{"compound": "Mg2Zn3I8", "space_group": "P21/m", "method": "ML-DFT-r2SCAN", "high-frequency dielectric constant ε_∞ (r2SCAN)": 4.13}
{"compound": "BaLa2Ga2As4", "space_group": "C2/c", "method": "ML-DFT-HSE06", "high-frequency dielectric constant ε_∞": 11.9}